The following values are all machine-learning estimates of the named functional's results, rather than calculations or measurements. Some random noise has been added.

Using ML-DFT-HSE06, we find that the attachment energy (one extra neutral interstitial joining a neutral cluster, positive if bound) for Ta at an interstitial site attached to the dopant-decorated vacancy TeV in α-Ge is 3.06 eV.
Estimated trapping energy (energy released when the neutral cluster binds one more neutral interstitial) for the complex formed when an extra W atom between lattice sites joins the Sb3V cluster in diamond-cubic Ge (Fd-3m) (ML-DFT-HSE06): about 2.10 eV.
The ML-DFT-HSE06 data give the neutral-interstitial binding energy for an extra H atom between lattice sites trapped by the Be4V complex in diamond-cubic Ge as 2.0 eV.
Checked the ML-DFT-HSE06 trap binding energy (last interstitial only, all species neutral, positive if trapped) for an interstitial Al atom added to the vacancy-dopant cluster SeV in diamond-cubic germanium (Fd3̄m, No. 227) and got 4.89 eV.
If you need the trapping energy (energy released when the neutral cluster binds one more neutral interstitial) for a vacancy whose nearest neighbours include three B in silicon-I with the Co interstitial attached, ML-DFT-HSE06 gives 2.6 eV.
Here the E_bind (neutral defects, energy released on pairing) for Pd on Si's site next to Re on Si's site in diamond cubic Si (Fd-3m) is given by ML-DFT-HSE06 as 0.6 eV.
For reference, the ML-DFT-HSE06 E$_{bind}$ for neutral defects (positive if bound) for the Sr–Ru complex (Sr$_{Ge}$–Ru$_{i}$) in zinc-blende SiGe (ordered mixed crystal) is 3.0 eV.
We consider the sodium-tin pair (Na_Ge–Sn_Ge) in zinc-blende SiGe (compositionally ordered alloy), for which the ML-DFT-HSE06 association energy for neutral defects (positive = bound) is 0.5 eV.
Turning to the Ni_Ge–Te_Ge pair in diamond-cubic Ge (No. 227), the ML-DFT-HSE06 binding energy of the complex for neutral pair from neutral constituents (energy cost of separating the pair) amounts to about 1.6 eV.
We report the ML-DFT-HSE06 binding energy (positive if they attract) (between neutral defects) for Cd on Si's site next to interstitial H in zinc-blende SiGe (F-43m, an ordered alloy) as 1.9 eV.
We report the ML-DFT-HSE06 pair binding energy for neutral pair from neutral constituents (energy cost of separating the pair) for O on Si's site next to interstitial N in diamond cubic Si (Fd-3m) as about 2.6 eV.
Within the ML-DFT-HSE06 approximation, the E_bind (isolated defects minus complex) for neutral defects for the lithium-phosphorus pair (Li_i–P_Ge) in diamond-cubic germanium takes the value about 0.6 eV.
Estimated complex binding energy for neutral pair from neutral constituents (positive = bound) for interstitial B next to interstitial Co in zinc-blende SiGe (F-43m, an ordered alloy) (ML-DFT-HSE06): 1.87 eV.
The entry for a single InV defect in diamond-cubic Ge (Fd-3m) with the Zr_i defect attached records the ML-DFT-HSE06 interstitial trapping energy (energy before capture minus energy after, neutral charge states throughout) as 2.7 eV.
Note that the ML-DFT-HSE06 binding energy (neutral pair from neutral constituents, energy cost of separating the pair) for a nearest-neighbor Be(Si)–Sn(Si) pair in zincblende Si0.5Ge0.5 (#216, ordered alloy structure) is 0.50 eV.
